GaPd$_{5}$Mg$_{2}$B$_{2}$ (space group P4/mbm), Ga_Mg–Mg_Ga double antisite, charge: 0 by ML-r²SCAN -> close anti-site pair energy 1.01 eV
PuCaRb$_{2}$O$_{6}$ (space group Fm$\bar{3}$m), Ca_Rb–Rb_Ca double antisite, charge: 0 by ML-r²SCAN -> close anti-site pair energy 1.25 eV
Co$_{2}$PdB (space group Pnma), Co_Pd–Pd_Co double antisite, charge: 0 by ML-r²SCAN -> close anti-site pair energy 0.43 eV
ordered MgSe$_{0.2}$S$_{0.8}$ (space group I4/mmm), S_Se–Se_S double antisite, charge: 0 by ML-r²SCAN -> close anti-site pair energy -0.11 eV
La$_{2}$OF$_{4}$ (space group C2/c), F_O–O_F double antisite, charge: 0 by ML-r²SCAN -> close anti-site pair energy 0.31 eV
NiEuP (space group P6$_{3}$/mmc), Eu_Ni–Ni_Eu double antisite, charge: 0 by ML-r²SCAN -> close anti-site pair energy 5.19 eV
BaBe$_{2}$As$_{2}$O$_{8}$ (space group P$\bar{3}$m1), Ba_As–As_Ba double antisite, charge: 0 by ML-r²SCAN -> close anti-site pair energy 8.01 eV
WFe (space group Pmma), Fe and W on each other's sites, charge: 0 by ML-r²SCAN -> close anti-site pair energy 0.31 eV